1. CuInTe2 (110)/RuSi (110): ML-r2SCAN+rVV10 with HSE06 band edges valence band offset ΔEv (positive if lower in the substrate) -0.46 eV
2. La2GeI2 (0001)/ferroelectric orthorhombic HfO2 (100): ML-r2SCAN+rVV10 with HSE06 band edges valence band offset ΔEv (positive if lower in the substrate) 3.29 eV
3. BaO2 (110)/Ba4P2O (110) (I4/mmm): ML-r2SCAN+rVV10 with HSE06 band edges valence band offset ΔEv (positive if lower in the substrate) -2.54 eV
4. Immm Sr2PdO3(001) on P42/mnm FeGa3(001): ML-r2SCAN+rVV10 with HSE06 band edges valence band offset ΔEv (positive if lower in the substrate) -1.11 eV
5. CdTe (100)/InTaO4 (11-1): ML-r2SCAN+rVV10 with HSE06 band edges valence band offset ΔEv (positive if lower in the substrate) 3.04 eV
6. NaBr (100)/Si (110): ML-r2SCAN+rVV10 with HSE06 band edges valence band offset ΔEv (positive if lower in the substrate) -2.69 eV
7. P42/mnm MgF2(110) on P21/m PbTi3O7(100): ML-r2SCAN+rVV10 with HSE06 band edges valence band offset ΔEv (positive if lower in the substrate) -4.61 eV
8. P4/nmm BaHfN2(001) on C2/m Ga2O3(100), fit 2: ML-r2SCAN+rVV10 with HSE06 band edges valence band offset ΔEv (positive if lower in the substrate) 3.19 eV
9. P42/mmc PtS(101) on I41/amd NbBO4(110): ML-r2SCAN+rVV10 with HSE06 band edges valence band offset ΔEv (positive if lower in the substrate) 3.14 eV
10. P-3m1 CaMg2As2(10-11) on Pbcm TlF(001), fit 2: ML-r2SCAN+rVV10 with HSE06 band edges valence band offset ΔEv (positive if lower in the substrate) 2.64 eV
11. MgGeAs2 (001)/BaMoO4 (001): ML-r2SCAN+rVV10 with HSE06 band edges valence band offset ΔEv (positive if lower in the substrate) 4.08 eV
12. B6As (01-12)/As2Te3 (001): ML-r2SCAN+rVV10 with HSE06 band edges valence band offset ΔEv (positive if lower in the substrate) -1.46 eV
13. CaF2 (111)/AlGaN2 (010) [wurtzite (10-10)]: ML-r2SCAN+rVV10 with HSE06 band edges valence band offset ΔEv (positive if lower in the substrate) -3.91 eV
14. TmOI (001)/GdTaO4 (001): ML-r2SCAN+rVV10 with HSE06 band edges (remark: 4f levels left out) valence band offset ΔEv (positive if lower in the substrate) 1.67 eV
15. Fd-3m La2Zr2O7(110) on P-1 HfZrO4(001) [baddeleyite (001)]: ML-r2SCAN+rVV10 with HSE06 band edges valence band offset ΔEv (positive if lower in the substrate) 0.23 eV
16. HfS2 (0001)/InSbS3 (001): ML-r2SCAN+rVV10 with HSE06 band edges valence band offset ΔEv (positive if lower in the substrate) -0.32 eV
17. CsPbF3 (110)/Ba3W2O9 (11-23), lattice match 2: ML-r2SCAN+rVV10 with HSE06 band edges valence band offset ΔEv (positive if lower in the substrate) 1.97 eV
18. BaPbO3 (110)/LiCl (100): ML-r2SCAN+rVV10 with HSE06 band edges valence band offset ΔEv (positive if lower in the substrate) 0.67 eV
19. La2O2S (01-11)/Si (100): ML-r2SCAN+rVV10 with HSE06 band edges valence band offset ΔEv (positive if lower in the substrate) -2.43 eV
20. MgCl2 (0001)/GdNbO4 (010): ML-r2SCAN+rVV10 with HSE06 band edges (remark: 4f levels left out) valence band offset ΔEv (positive if lower in the substrate) -0.79 eV
21. TbAsO4 (110)/SnSe (100) (Pnma): ML-r2SCAN+rVV10 with HSE06 band edges (remark: 4f levels left out) valence band offset ΔEv (positive if lower in the substrate) -4.42 eV
22. I41/amd LuVO4(100) on Pa-3 MgSe2(110): ML-r2SCAN+rVV10 with HSE06 band edges valence band offset ΔEv (positive if lower in the substrate) -3.21 eV
23. P212121 ZnO2H2(101) on Fm-3m BaS(100), fit 2: ML-r2SCAN+rVV10 with HSE06 band edges valence band offset ΔEv (positive if lower in the substrate) -1.95 eV
24. B6P (10-11)/hexagonal MoTe2 (0001): ML-r2SCAN+rVV10 with HSE06 band edges valence band offset ΔEv (positive if lower in the substrate) -1.62 eV